According to ML-r2SCAN+rVV10, Sc2Zr (C2/m) has a net magnetization of 0.002 μ_B/atom.
At the ML-r2SCAN+SOC level, Ti(SO₄)₂ (Pnma, orthorhombic) shows a band gap Eg including spin-orbit coupling (r2SCAN) of 2.63 eV.
At the ML-r2SCAN+U level, Ca₂Ti₁₃O₂₂ (R3, rhombohedral) shows a net magnetization of 0.002 μ_B/atom.
At the ML-r2SCAN+rVV10 level, Ti₄Cu₄O₄S₅ (P4/mmm, tetragonal) shows a net magnetization of 0.001 μ_B/atom.
At the ML-DFT-r2SCAN level, Zr2PdCo9 (P4/mmm) shows a localised surface plasmon Q factor (−ε1/ε2) for 633 nm light of 0.11.
According to ML-r2SCAN+rVV10, Tl₂Hf₃Cl₉ (C2/m, monoclinic) has an energy separation between the two highest valence bands of 1.136 eV.
At the ML-r2SCAN+rVV10 level, Bi₂AsTe (R3̄m, rhombohedral) shows a mean ε2 over 800–2500 nm (interband only, no Drude term) of 54.4.
According to ML-DD-RSH-CAM, Gd incorporated on the Cd sublattice in Cd₂TeSe (P4̄m2, tetragonal) (remark: further charges may be stable; 4f levels left out) has an E_CBM - E(+1/0) of 0.05 eV.
At the ML-r2SCAN+U and HSE06 level, MgMnGaFeO₆ (P1, triclinic) shows an ωLO,max of 769 cm⁻¹.
According to ML-DFT-r2SCAN, Nd₂LaGe₄ (Immm, orthorhombic) has an elastic constant C12 of 57 GPa.
At the ML-DFT-r2SCAN level, Eu₂NbRu₂ (C2/c, monoclinic) shows a largest spin magnetic moment in an atom-centered sphere of 6.70 Bohr magnetons.
According to ML-DFT-r2SCAN, WMn₃Sb₄ (Pmmm, orthorhombic) has a localised surface plasmon Q factor (−ε1/ε2) for 633 nm light of 0.08.
At the ML-DFT-r2SCAN level, GaSb3O6 (P-1) shows an elastic constant C11 of 64 GPa.
According to ML-DFT-r2SCAN, Zr₈RhPd₃ (P4/mmm, tetragonal) has an atomisation energy per atom of 5.79 eV/atom.
According to ML-DFT-r2SCAN, TiCu3Ru2O6 (P-1) has a magnitude of the spin polarization at the Fermi level of 13.8 %.
According to ML-r2SCAN+rVV10, Sr2Cd2Sb2O (P-1) (at 300 K) has a lattice thermal conductivity along the c axis of 1.25 W/(m K).
According to ML-DFT-r2SCAN, Fr₂TeO₂F₄ (C2/m, monoclinic) has an energy separation between the two lowest conduction bands of 2.95 eV.
At the ML-DFT-r2SCAN level, SrPt₃In₆ (P2₁/m, monoclinic) shows a position of the reflectivity dip of 478 nm.
At the ML-DFT-r2SCAN level, a neutral Rb vacancy in RbTaNb2O8 (Cmcm) (Rb-rich) shows a Δμ_tot of 0.81 Bohr magnetons.
At the ML-r2SCAN+U level, the (011) face of Mg₂FeNi₅PdF₁₈ (P1̄, triclinic) shows an energy of occupied surface states above the valence band maximum of 0.259 eV.
According to ML-DFT-r2SCAN, Sr₃Ga₂As₄ (C2/c, monoclinic) has a maximum phonon wavenumber of 257 cm⁻¹.
At the ML-r2SCAN+rVV10 shifted to the HSE06 gap level, CsNa2CuBr4 (Cmcm) shows a photovoltaic efficiency limit of a 0.5 μm film from direct optical transitions of 0.0 %.
At the ML-DFT-r2SCAN level, Y₂Al₁₂Ag₃Ge₅Pd (P4̄m2, tetragonal) shows a largest principal plasma frequency of 4.21 eV.
At the ML-DFT-r2SCAN level, Ir₂AuO₅ (P4/ncc, tetragonal) shows an unscreened free-electron (Drude) plasma energy of 2.04 eV.
According to ML-DFT-r2SCAN, Li₂FeSiS₄ (Pc, monoclinic) has an amorphous limit of the lattice thermal conductivity of 0.85 W/(m K).
According to ML-DFT-r2SCAN, Au₃Be₂ (Cmc2₁, orthorhombic) has a crystallographic density Dx of 14.6 g/cm^3.
At the ML-DFT-r2SCAN level, Ca₃Rh₂Ir₆ (C2/m, monoclinic) shows a crystallographic density Dx of 12.6 g/cm^3.
According to ML-DFT-r2SCAN, Zr2BeF10 (P-42m) has a non-SOC r2SCAN band gap of 6.43 eV.
According to ML-DFT-r2SCAN, Y₆C₂Te₂S (C2/m, monoclinic) has an rms electron group velocity at EF of 3.68 ×10⁵ m/s.
At the ML-DFT-r2SCAN level, CuCrIrO₆ (C2/m, monoclinic) shows a Pugh ratio (K/G) of 2.34.
At the ML-r2SCAN+rVV10 with HSE06 band edges level, monoclinic tantalum triselenide (001)/rhombohedral magnesium titanate (0001) (remark: this method failed a lab check) shows a Schottky barrier Φp of 1.61 eV.
At the ML-DFT-r2SCAN level, Eu2Ni2Fe (Cmmm) shows a magnitude of the spin polarization at the Fermi level of 35.7 %.